ML-DFT-r2SCAN predicts that Al2Ir5Sc (Immm) has a shear modulus of elasticity of 97 GPa.

ML-r2SCAN+rVV10 gives amorphous Si30Al2.4Hf1.3O66.3 (remark: a learned potential made the glass) a formation energy E_f of -3.00 eV per atom.

ML-HSE06 + SOC predicts that the AlSb0.25As0.75/Al0.6875In0.3125P heterojunction, pseudomorphic on GaAs0.9375P0.0625(001) (remark: this method failed a lab check) has a valence band offset Ev(AlAs0.75Sb0.25) − Ev(In0.3125Al0.6875P) of 0.82 eV.

ML-DFT-r2SCAN gives a dilute Ga solute in Cr (Im-3m) a heat of solution with respect to the pure elemental solute of -0.15 eV.

ML-DFT-r2SCAN gives Al2In2IrCa (Pmma) a predicted band-gap energy of 0.00 eV.

ML-r2SCAN+rVV10 gives NbSe2 (0001) covered by HfB2 (0001), lattice match 2 (remark: this method failed a lab check) a W_sep of 3.00 J m-2.

ML-DFT-r2SCAN predicts that Ru6Bi3Al2Y4O16 (I4/mmm) has a predicted band-gap energy of 0.00 eV.

ML-DFT-r2SCAN predicts that the (01-12) surface of Sr5TaMn9NiS17 (P3121) has a VBM depth below vacuum of 4.46 eV.